Approximate values: calculated results with some random noise added.

Going by approximate DFT-r2SCAN, the segregation energy E_seg from the In0.5Ga0.5As interior for Cu_i at the In0.5Ga0.5As/InP(001) heterointerface (1.43 x 10^14 cm^-2) should be 0.00 eV.
According to approximate DFT-r2SCAN, the segregation energy E_seg from the GaN interior for Sc in place of Al or Ga at the interface of Al0.25Ga0.75N on GaN(0001) (2.85×10¹⁴ per cm²) equals -0.07 eV.
Note that the approximate DFT-r2SCAN segregation energy E_seg from the GaAs interior for Sn in place of Al or Ga at the interface of AlAs on GaAs(001) (0.78×10¹⁴ per cm²) is about 0.07 eV.
Our approximate DFT-r2SCAN estimate of the E(impurity at interface) − E(impurity in bulk Ge) for Zn in place of Ge or Si at the interface of Ge on Si(001) (1.69×10¹⁴ per cm²) is 0.11 eV.
For Se in place of Ge or Si at the interface of Ge on Si(111) (1.95×10¹⁴ per cm²), the approximate DFT-r2SCAN E(impurity at interface) − E(impurity in bulk Ge) is -0.2 eV.
In this work, the E(impurity at interface) − E(impurity in bulk Si) for substitutional Se on Ge or Si sites at the Si0.75Ge0.25/Si(110) interface (1.19 x 10^14 cm^-2) (remark: the alloy is an ordered stand-in) at the approximate DFT-r2SCAN level is -0.11 eV.
For reference, the approximate DFT-HSE06 E(impurity at interface) − E(impurity in bulk Si) for substitutional In on Ge or Si sites at the Si0.5Ge0.5/Si(110) interface (1.19 x 10^14 cm^-2) (remark: the alloy is an ordered stand-in) is about -0.3 eV.
The approximate DFT-HSE06 result for the E(impurity at interface) − E(impurity in bulk Si) of Pb in place of Ge or Si at the interface of Si0.5Ge0.5 on Si(110) (1.19×10¹⁴ per cm²) (remark: the alloy is an ordered stand-in) is 0.04 eV.
Applied to P in place of N at the interface of In0.25Ga0.75N on GaN(0001) (2.85×10¹⁴ per cm²), approximate DFT-HSE06 gives the segregation energy E_seg from the In0.25Ga0.75N interior as about -0.1 eV.
As for Pb substituting for Ge or Si at the Si/Si0.75Ge0.25(001) interface (1.66 x 10^14 cm^-2) (remark: the alloy is an ordered stand-in), the segregation energy E_seg from the Si0.75Ge0.25 interior with approximate DFT-HSE06 comes out at about -0.07 eV.
Q: What is the approximate DFT-r2SCAN E(impurity at interface) − E(impurity in bulk Si) for substitutional Tl on Ge or Si sites at the Si0.75Ge0.25/Si(001) interface (1.69 x 10^14 cm^-2) (remark: the alloy is an ordered stand-in)? A: -0.1 eV.
Next is Cl_i at the Al0.25Ga0.75N/GaN(0001) heterointerface (2.85 x 10^14 cm^-2) (remark: a nearly equal site gives another shift), where approximate DFT-HSE06 puts the segregation energy E_seg from the GaN interior at about -0.1 eV.
We consider F_i at the Al0.25Ga0.75As/GaAs(001) heterointerface (1.56 x 10^14 cm^-2), for which the approximate DFT-r2SCAN segregation energy E_seg from the GaAs interior is -0.65 eV.
Note that the approximate DFT-r2SCAN E(impurity at interface) − E(impurity in bulk Si) for substitutional P on Ge or Si sites at the Si0.5Ge0.5/Si(110) interface (1.19 x 10^14 cm^-2) (remark: the alloy is an ordered stand-in) is about 0.00 eV.
For a system consisting of the copper interstitial defect at the interface formed by GaAs on the (001) face of germanium (1.55 x 10^14 cm^-2) (remark: another sort of site lies lower), the approximate DFT-HSE06 E(impurity at interface) − E(impurity in bulk Ge) is -0.12 eV.
In approximate DFT-r2SCAN, the E(impurity at interface) − E(impurity in bulk Si) associated with Ge on (110) Si with Sb substitution for either Ge or Si at the interface (0.8 x 10^14 cm^-2) is 0.1 eV.
This section concerns C in place of As or P at the interface of In0.5Al0.5As on InP(001) (0.72×10¹⁴ per cm²), whose segregation energy E_seg from the In0.5Al0.5As interior in approximate DFT-r2SCAN is about 0.2 eV.
